Estimates from a network trained on simulations for materials that may not exist (not calculations).

Compound & Symmetry & Theory & Enthalpy of formation [eV/atom] \\
\hline
GaSeF$_{6}$ & P$\bar{1}$ & ML-r²SCAN+U & -2.2 \\
Sc2Rh3Pt3 & R3m & ML-r²SCAN & -0.8 \\